Provenance: each value below was estimated by a machine-learned model emulating the named method, and none was calculated or measured. Some random noise has been added.

Note that the ML-r2SCAN segregation energy (best interface site versus semiconductor bulk, negative values favour pile-up) for substitutional In on the Ge site at the interface between Nb3Ge (A15) and Ge(110) (remark: an idealized interface) is -0.5 eV.
The ML-r2SCAN prediction for the dopant segregation energy of interstitial C at the plane of contact between Y and Si(001) (remark: an idealized interface) is -2.1 eV.
The ML-r2SCAN result for the relaxed separation energy per unit area of a film of In(101) on Nb-terminated Nb2AlC(0001) with an amount of O equivalent to 1/4 ML at the interface (remark: not checked against measurements) is 1.88 J m⁻².
ML-r2SCAN | Hf at an interstitial site at the interface of ErSb on Si(110) (remark: an idealized interface) | segregation energy | -3.2 eV
For a system consisting of Ba on Ga's site next to interstitial Au in zinc-blende GaAs (F-43m), the ML-HSE06 binding energy (positive if they attract) (between neutral defects) is about 1.66 eV.
Using ML-r2SCAN, we find that the work of separation (relaxed, with the impurity staying on whichever surface gives the lower energy) for an interface holding Al impurities at 5.1e14 cm⁻² between Au(111) and BaO-terminated BaZrO3(001) (remark: not checked against measurements) is 1.7 J m⁻².
We consider a vacant silicon site adjacent to an aluminum substitutional on germanium in zinc-blende Si0.5Ge0.5 (an ordered alloy), for which the ML-HSE06 E_bind (neutral defects, positive if bound) is 1.7 eV.
For the complex formed by substitutional hafnium on the tungsten site and interstitial boron (Hf<sub>W</sub>–B<sub>i</sub>) in 2H-WSe<sub>2</sub>, we find the ML-HSE06 pair binding energy for neutral defects (energy cost of separating the pair) to be 1.04 eV.
For interstitial Ag bound to a dopant-vacancy complex of composition Te3V in germanium, we find the ML-HSE06 attachment energy (one extra neutral interstitial joining a neutral cluster, positive if bound) to be 2.16 eV.
The ML-HSE06 functional places the binding energy (positive if they attract) (between neutral defects) for F on O's site next to interstitial Au in HfSiO4 (I41/amd) at about 2.7 eV.
The table lists the ML-r2SCAN+rVV10 relaxed work of separation (impurity left on the energetically preferred surface) for Sb(0001) deposited over F at a coverage of 0.80 ML on LaGaO3(120) (remark: this method failed a lab check: a work of adhesion's change between two substrates) as 1.0 J m⁻².
If ML-HSE06 is used for the Co adatom directly beside one F atom adsorbed on the sheet in single-layer WS2, the resulting pairing energy (isolated neutral defects minus neutral pair, positive if bound) is 3.55 eV.
Result for W(110) deposited over Cl impurities at 1.4e15 cm⁻² on NbO(110) (remark: this method has passed no lab check, and failed one on pairs that react), ML-r2SCAN+rVV10 level, work of separation (relaxed separated slabs minus the joined interface, per unit area, with the impurity on its preferred side): 2.02 J m⁻².
